Estimates, from a fitted model

At 300 K, TiAs2 has an ML-estimated elastic constant C44 of 49 GPa.